Values estimated by a neural network for possibly hypothetical materials (not first-principles results).

amorphous Ga33Ge67 by an ML model of a learned potential -> ρ 4.85 g/cm^3
SiO2-Bi2O3-WO3 glass (14.9 mol% Bi2O3 and 10.3 mol% WO3, balance SiO2) by ML-r²SCAN+rVV10 (remark: a learned potential made the glass) -> ρ 4.40 g/cm^3
a-Ta0.9N0.1O2.5 gate dielectric on Si by ML-r²SCAN with hybrid band edges (remark: a learned potential made the glass; this method failed a lab check) -> electron barrier height 0.54 eV
Pd2 S6 Ta3 [P6_3/mmc] by ML-r²SCAN -> electron-phonon resistivity at 300 K 134 μΩ cm
B2 Li1 Na2 Nd1 O6 [P-1] by ML-r²SCAN (remark: without LO-TO splitting) -> highest optical phonon frequency at Γ 1331 cm^-1
cubic YbHg(100) on a tetragonal InGaP2(100) [zincblende (110)] substrate by ML-r²SCAN+rVV10 with HSE06 band edges (remark: this method failed a lab check) -> n-type barrier height 0.84 eV
Be7 Hg1 Te8 [Fdd2], Hg on the Te site by ML-DD-RSH-CAM (remark: further charges may be stable) -> (0/1-) level relative to the valence band maximum 1.71 eV
lithium indium diphosphate [P2_1], (100) surface by ML-r²SCAN+U -> specific surface energy 0.73 J m⁻²
interface of Al0.125Ga0.875N with In0.1875Ga0.8125N (substrate: GaN(0001)) by ML-HSE06 + SOC (remark: this method failed a lab check) -> Ec(In0.1875Ga0.8125N) - Ec(Al0.125Ga0.875N) -0.67 eV
Ir(001) on Si-ended W5Si3(110) (W5Si3 structure) by ML-r²SCAN+rVV10 (remark: this method failed a lab check) -> work of interfacial separation per unit area 5.02 J m⁻²
a-ZrO2 covered by crystalline Zr3AgN4 by ML-r²SCAN (remark: a learned potential made the glass) -> work per unit area to separate the interface without relaxation 2.43 J m⁻²
amorphous La0.41Sc0.39W0.2O1.8 by ML-r²SCAN+rVV10 (remark: a learned potential made the glass) -> per-atom formation energy -3.43 eV atom⁻¹
interface of GaSb with In0.9375Al0.0625As (substrate: Zn0.125Cd0.875Se(001)) by ML-HSE06 + SOC (remark: this method failed a lab check) -> Ev(GaSb) - Ev(In0.9375Al0.0625As) 0.69 eV
interface of β-Al1.25In0.25Ga0.5O3 with β-In0.25Ga1.75O3 (substrate: β-Al0.25Ga1.75O3(010)) by an ML model of a dielectric-dependent hybrid + SOC (remark: this method failed a lab check) -> Ev(β-Al1.25In0.25Ga0.5O3) - Ev(β-In0.25Ga1.75O3) -0.11 eV
Ga2 N3 Sc5 [R-3m], (0001) surface by ML-r²SCAN -> work function φ 4.44 eV
Al2 Mn1 Re1 Ru3 Sr4 [R3m] by ML-r²SCAN -> plasma frequency 2.37 eV